Rough figures, taken from calculations and perturbed at random

| crystal | system | theory | CBM-referenced depth of ε(+1/-1) [eV] |
|---|---|---|---|
| hexagonal La2O3 | zirconium replacing a lanthanum atom beside yttrium on the lanthanum site | approximate HSE06 | 0.26 |